Neural-network predictions for materials that may not exist (not simulated directly)

We ran ML-r2SCAN+rVV10 on Ca3ZnO4 (space group P4/mmm) and found that its effective mass (holes) is 1.33 m_e.
We ran ML-r2SCAN+U on TlUF5 (space group P2_1/c, #14) and found that its effective mass (holes) is 28.7 m_e.
When Cs8Rb12Ti5Pb5O30 (space group C2/m, #12) is calculated with ML-r2SCAN+U, the effective mass (holes) is 10.8 m_e.
We ran ML-r2SCAN+rVV10 on CdIn2Te3Se (space group P1, #1) and found that its effective mass (holes) is 0.49 m_e.
When Ga14Sb7AsCl49O9 (space group P-1, #2) is calculated with ML-r2SCAN+rVV10, the effective mass (holes) is 23.9 m_e.
We ran ML-r2SCAN+rVV10 on C7H9CuNO7P2 (space group P-1, #2) and found that its effective mass (holes) is 13.5 m_e.
We ran ML-r2SCAN+rVV10 on H7WC7Se3SN (space group P-1, #2) and found that its effective mass (holes) is 3.6 m_e.
When LiTcF5 (space group C2/c) is calculated with ML-DFT-r2SCAN, the effective mass (holes) is 11.0 m_e.
We ran ML-r2SCAN+U on CeSc2Cr2F14 (space group C2, #5) and found that its effective mass (holes) is 48 m_e.
When C17H13NO (space group P-1) is calculated with ML-DFT-r2SCAN, the effective mass (holes) is 8.4 m_e.
When Sr2CaNb4O8Te (space group R-3) is calculated with ML-DFT-r2SCAN, the effective mass (holes) is 1.14 m_e.
We ran ML-HSE06 with spin-orbit coupling where it matters, averaged at 300 K, over all directions on CsRbNa2F4 (space group P-31m, #162) and found that its HSE06 mean hole effective mass mh* is 5.8 m_e.